Estimates, from a fitted model

Each compound, then its ML-estimated polycrystalline bulk modulus [GPa]
PrFe0.91Ru0.09TaO 135
copper selenate (CuSeO4) 54
P63/mmc ZrNiFe 146
Gd(BiO2)3 74
Hf0.6Nb0.4B2 263
Ti2AlC0.83N0.17 146
MnPd3S4 94
SnBi2S4 40.2